Estimates, from a fitted model

Table. ML-estimated incompressibility [GPa].
CuMoH2O5: 45
Zr2MgC0.25N0.75: 120
Sn7Os3: 130
H2CrO4: 21
La2P: 62
BaCa(GeO3)2: 80
CeIrW5 (space group P4/mmm): 230
Fe0.21Pt0.79: 260
VH5: 24
FeCoCu (space group Fm-3m): 150
ErSbO3: 67
Tm2Ru2O7 (space group Fd-3m): 200
Cr1.99Co0.05Se3: 64
GeTe0.8S0.2: 37
NbTlTiC: 160
YbAlPt4: 190
RbBa2Mg2F9: 53
Sr0.02Ba0.98F2: 57
Ce3SiC2: 77
Tb9Sr2O12F7: 130
TmBa2O5: 90
Mo3Sb3.63Te3.37 (space group Im-3m): 100
Zn0.96Cu0.03Ba0.0094Hg0.0006CO3: 120
Re2Te7: 39